Surrogate-model predictions

I41md TaP(001) on I-42d SiO2(001) / estimated r2SCAN+rVV10 (remark: this method failed a lab check: work of separation) / work of separation: 3.19 J/m²